Machine-learning estimates, not calculations

When Ru diffusing interstitially in wurtzite beryllium oxide in P6_3mc (+1 charge state) is calculated with ML-DFT-HSE06, the migration barrier is 1.61 eV.

We ran estimated DFT-r2SCAN on C migration by the vacancy mechanism in La2O3 in P-3m1 (hexagonal, on O's site, paired with a vacancy of O, charge +2) and found that its migration barrier is 1.04 eV.

When I diffusing interstitially in zincblende boron nitride in F-43m (+1 charge state) is calculated with ML-estimated DFT-r2SCAN, the migration barrier is 3.08 eV.

When migration of the Si(Cd)–V(Cd) pair in zincblende cadmium telluride in F-43m (-2 charge state) is calculated with surrogate DFT-HSE06, the migration barrier is 1.72 eV.

We ran surrogate DFT-HSE06 on Ta migration by the interstitial mechanism in MoS2 in P63/mmc (bulk 2H, charge +1) and found that its migration barrier is 1.49 eV.

When migration of the Si(Ga)–V(Ga) pair in zincblende gallium antimonide in F-43m (-2 charge state) is calculated with surrogate DFT-HSE06, the migration barrier is 1.98 eV.

We ran ML-estimated DFT-HSE06 on Ag diffusing interstitially in corundum alumina in R-3c (neutral) and found that its migration barrier is 1.26 eV.

When N migration by the interstitial mechanism in HfO2 in P21/c (monoclinic, charge -3) is calculated with ML-estimated DFT-r2SCAN, the migration barrier is 2.34 eV.

We ran surrogate DFT-r2SCAN on B migration by the interstitial mechanism in GeO2 in P42/mnm (rutile, charge +1) and found that its migration barrier is 1.46 eV.

We ran estimated DFT-r2SCAN on Br migration by the interstitial mechanism in SnO2 in P42/mnm (rutile, charge +1) and found that its migration barrier is 0.51 eV.

When vanadium diffusing interstitially in ordered crystalline IGZO in P2/m (+2 charge state) is calculated with ML-DFT-r2SCAN, the migration barrier is 1.09 eV.

We ran ML-DFT-r2SCAN on Be migration by the interstitial mechanism in AlAs in F-43m (zinc-blende, charge 0) and found that its migration barrier is 0.96 eV.

We ran ML-estimated DFT-HSE06 on Be diffusing interstitially in wurtzite aluminum nitride in P6_3mc (neutral) and found that its migration barrier is 1.4 eV.

When Hf migration by the interstitial mechanism in GaAs in F-43m (zinc-blende, charge +1) is calculated with ML-estimated DFT-HSE06, the migration barrier is 2.1 eV.

We ran surrogate DFT-r2SCAN on Sn diffusing interstitially in garnet YAG in Ia-3d (neutral) and found that its migration barrier is 0.61 eV.

When Mo migration by the interstitial mechanism in TiO2 in I41/amd (anatase, charge +3) is calculated with surrogate DFT-HSE06, the migration barrier is 1.55 eV.

We ran surrogate DFT-HSE06 on As diffusing interstitially in zincblende zinc telluride in F-43m (+2 charge state) and found that its migration barrier is 0.7 eV.

When Ag diffusing interstitially in diamond-cubic carbon in Fd-3m (+1 charge state) is calculated with ML-estimated DFT-HSE06, the migration barrier is 2.33 eV.

We ran ML-predicted DFT-r2SCAN on Mo diffusing interstitially in zircon-type hafnium silicate in I4_1/amd (+1 charge state) and found that its migration barrier is 0.9 eV.

When Ca migration by the vacancy mechanism in BAs in F-43m (zinc-blende, on B's site, paired with a vacancy of B, charge +2) is calculated with ML-predicted DFT-r2SCAN, the migration barrier is 3.64 eV.

When migration of the Ga(Zr)–V(Zr) pair in tetragonal zirconia in P4_2/nmc (-5 charge state) is calculated with surrogate DFT-HSE06, the migration barrier is 2.64 eV.

When Sr diffusing interstitially in orthorhombic disilicon dinitride oxide in Cmc2_1 (+2 charge state) is calculated with ML-DFT-HSE06, the migration barrier is 1.2 eV.

We ran ML-predicted DFT-HSE06 on Ru diffusing interstitially in bixbyite indium oxide in Ia-3 (+3 charge state) and found that its migration barrier is 1.71 eV.

We ran estimated DFT-HSE06 on Au migration by the interstitial mechanism in Ge in Fd-3m (diamond-cubic, charge +1) and found that its migration barrier is 0.16 eV.